Estimated by a model fitted to DFT

Formula  Functional  Remark  Work of separation [J/m^2]
ZrSi(001) [Cmcm] on Mo2C(010) [Pbcn]  surrogate r2SCAN+rVV10  -  4.1
Nb2AlC(10-10) [P6_3/mmc] on MgCN2(01-12) [R-3m]  surrogate r2SCAN+rVV10  this method failed a lab check: work of separation  0.61
CuGaTe2(110) [I-42d] on B6O(10-11) [R-3m]  surrogate r2SCAN+rVV10  -  1.68
CuZn(110) coating on SiC(10−10) (4H type)  surrogate r2SCAN+rVV10  this method failed its lab check  2.6
Cu3Sn(100) [Pmmn] on K2SiF6(111) [Fm-3m]  surrogate r2SCAN+rVV10  this method failed a lab check: work of separation  0.24
CuTe(001) [Pmmn] on PdCoO2(0001) [R-3m]  surrogate r2SCAN+rVV10  -  2.35
Ta5Si3(211) [I4/mcm] on Ti2Se(100) [Pnnm]  surrogate r2SCAN+rVV10  -  3.43
B6O(01-12) [R-3m] on CaMoO4(001) [I4_1/a]  surrogate r2SCAN+rVV10  -  2.47
Ag2O3(010) [Fdd2] on SrO(100) [Fm-3m]  surrogate r2SCAN+rVV10  -  1.8
I4/mmm MoSi2(001) on I4/mmm Y2BiO2(103)  surrogate r2SCAN+rVV10  -  1.63
Y3Ge5(011) [Fdd2] on HfZrO4(001) [P-1] [baddeleyite (001)]  surrogate r2SCAN+rVV10  this method failed a lab check: work of separation  1.26
Nb2GaC(0001) [P6_3/mmc] on HfS2(0001) [P-3m1]  surrogate r2SCAN+rVV10  this method failed a lab check: work of separation  2.23
Mo(100) [Im-3m] on CaO2(001) [I4/mmm]  surrogate r2SCAN+rVV10  this method failed a lab check: work of separation  6.07
La(0001) [P6_3/mmc] on CuInTe2(103) [I-42d]  surrogate r2SCAN+rVV10  this method failed a lab check: work of separation  2.1
Rh(100) [Fm-3m] on Pr2O3(110) [Ia-3]  surrogate r2SCAN+rVV10  this method failed a lab check: work of separation  2.07
Ta2N(10-10) [P-31m] on BaSe3(001) [P-42_1m]  surrogate r2SCAN+rVV10  this method failed a lab check: work of separation  2.8
Cmc21 Ca3Ti2O7(100) on Pnma Sb2Se3(100)  surrogate r2SCAN+rVV10  -  0.35
Mo3Ge(100) [Pm-3n] on NiTe2(0001) [P-3m1]  surrogate r2SCAN+rVV10  -  2.48
YNi2(111) [Fd-3m] on BaMg2As2(0001) [P-3m1]  surrogate r2SCAN+rVV10  this method failed a lab check: work of separation  2.14
LaPb3(110) [Pm-3m] on LaNi2(110) [Fd-3m]  surrogate r2SCAN+rVV10  -  2.22
HfTe3(001) [P2_1/m] on CuGaO2(01-12) [R-3m]  surrogate r2SCAN+rVV10  this method failed a lab check: work of separation  0.5
IrO2(100) [P4_2/mnm] on SiGe(110) [F-43m]  surrogate r2SCAN+rVV10  this method failed a lab check: work of separation  3.01
TiRe(100) [Pm-3m] on MnAl(001) [P4/mmm]  surrogate r2SCAN+rVV10  -  5.19
ScPt(110) [Pm-3m] on BaAgSb(10-10) [P6_3/mmc]  surrogate r2SCAN+rVV10  this method failed a lab check: work of separation  1.17
CsPbCl3(100) [Pm-3m] on CaTiO3(010) [Pnma]  surrogate r2SCAN+rVV10  -  0.94
YMg(100) [Pm-3m] on MoS2(0001) [P6_3/mmc]  surrogate r2SCAN+rVV10  this method failed a lab check: work of separation  1.75
Pnma SrGd2O4(001) on Fm-3m RbBr(110)  surrogate r2SCAN+rVV10  -  0.43
PbSe(111) [Fm-3m] on Si3N4(10-10) [P6_3/m]  surrogate r2SCAN+rVV10  -  1.64
C2/c BiVO4(010) on Fm-3m MnS(100)  surrogate r2SCAN+rVV10  -  1.08
Ir(001) coating on zircon-structured YPO4(100)  surrogate r2SCAN+rVV10  this method failed a lab check: a work of adhesion's change between two substrates  0.97
ErMg(111) [Pm-3m] on B6As(01-12) [R-3m]  surrogate r2SCAN+rVV10  this method failed a lab check: work of separation  3.19
YPd3(100) [Pm-3m] on RbHoS2(0001) [R-3m]  surrogate r2SCAN+rVV10  this method failed a lab check: work of separation  0.41